Rough figures, taken from calculations and perturbed at random

With approximate r²SCAN, we obtain for interstitial palladium diffusion in bixbyite In2O3 (Ia-3, #206) (charge state +2, unpaired electrons: 2) (remark: The lowest form's or the saddle's largest moves, in the smaller cell and then in HSE06, add up to over 0.8 Å, so HSE06's value is less sure; If the spin changes on the way, to 0 unpaired electrons, the barrier in r2SCAN could be as low as 1.35 eV; If the spin changes on the way, to 0 unpaired electrons, the barrier in HSE06 could be as low as 1.25 eV) a migration barrier for 3D diffusion of 1.37 eV.
Calculations on the nitrogen–vacancy complex (N_O–Vac_O) in Si2N2O (Cmc21, #36) with approximate HSE06 yield an acceptor ionization energy (0/-) of 2.29 eV.
Calculations on an oxygen divacancy (Vac_O–Vac_O) in MgO (Fm-3m, #225) with approximate HSE06 yield a (3+/2+) CTL above the VBM of 2.39 eV.
With approximate HSE06, we obtain for the lanthanum–yttrium complex (La_Zr–Y_Zr) in ZrSiO4 (I41/amd, #141) a (-/2-) CTL above the VBM of 1.51 eV.
With approximate HSE06, we obtain for the gallium–zinc complex (Ga_Al–Zn_Al) in wurtzite AlN (P63mc, #186) an acceptor ionization energy (0/-) of 0.88 eV.
With approximate r²SCAN, we obtain for diffusion of the Zn_Be-Vac_Be complex in wurtzite BeO (P63mc, #186) (charge state -2) a (0 0 1) in-plane migration barrier of 1.81 eV.
Calculations on the zirconium–lithium complex (Zr_Si–Li_i) in alpha-quartz SiO2 (P3221, #154) with approximate HSE06 yield a (+/0) CTL above the VBM of 5.76 eV.
With approximate HSE06, we obtain for Li on Zn's site next to Sn on Ga's site in InGaZnO4 (P2/m) (an ordered alloy) a pair binding energy (energy cost of separating the pair) for Li_Zn• + Sn_Ga• → (Li_Zn–Sn_Ga)•• of -0.11 eV.
Calculations on diffusion of the Bi_Si-Vac_Si complex in 3C-SiC (F-43m, #216) (charge state 0, unpaired electrons: 1) with approximate r²SCAN (remark: The lowest form's or the saddle's largest moves, in the smaller cell and then in HSE06, add up to over 0.8 Å, so HSE06's value is less sure) yield a migration barrier for 3D diffusion of 5.38 eV.
Calculations on the oxygen–hydrogen complex (O_S–H_i) in 2H-WS2 with approximate HSE06 yield a pair binding energy (energy cost of separating the pair) for Fermi level at the valence band maximum of 0.5 eV.
Calculations on the aluminum–carbon complex (Al_B–C_N) in hexagonal BN with approximate HSE06 yield a pair binding energy (energy cost of separating the pair) for Al_B× + C_N′ → (Al_B–C_N)′ of -0.1 eV.
Calculations on Si on Ga's site next to Sn on Ga's site in wurtzite GaN (P63mc) with approximate HSE06 (remark: at or just beyond a band edge in HSE06) yield a (2+/0) CTL above the VBM of 2.85 eV.
With approximate r²SCAN, we obtain for interstitial sodium diffusion in β-Ga2O3 (C2/m, #12) (charge state +1) a barrier to migration in the [0 1 0] direction of 0.61 eV.
With approximate HSE06, we obtain for the vacancy–hydrogen complex (Vac_Sb–H_i) in zinc-blende GaSb (remark: v_Sb–H_i can rearrange into a lower defect; v_Sb can rearrange into a lower defect) a pair binding energy (energy cost of separating the pair) for neutral defects of 2.35 eV.
Calculations on the silicon–silicon complex (Si_Hf–Si_Hf) in ordered Hf0.5Zr0.5O2 (Pc, #7) (an ordered alloy) with approximate HSE06 yield a (+/0) CTL above the VBM of 1.29 eV.
With approximate HSE06, we obtain for the fluorine–vacancy complex (F_O–Vac_Sr) in antiferrodistortive SrTiO3 (remark: sensitive to the host's soft mode; the perfect host can distort, which the reference lacks; the host may rearrange around v_Sr(0)) a pair binding energy (energy cost of separating the pair) for neutral defects of 2.26 eV.